amorphous Mo38N53O9 at 2.881 g/cm³ / ML-DFT-r2SCAN (remark: a learned potential made the glass) / total dielectric constant (electronic + ionic) 18
hafnium barium germanium oxide glass (Ba/(Hf+Ba+Ge) = 0.32, Ge/(Hf+Ba+Ge) = 0.2) / ML-DFT-r2SCAN (remark: a learned potential made the glass) / total dielectric constant (electronic + ionic) 14
As-Se-Ge glass (26 at.% Se and 17 at.% Ge, balance As) / ML-DFT-r2SCAN (remark: a learned potential made the glass) / total dielectric constant (electronic + ionic) 14
amorphous Si92Ca8 oxynitride with 65% N / ML-DFT-r2SCAN (remark: a learned potential made the glass) / total dielectric constant (electronic + ionic) 8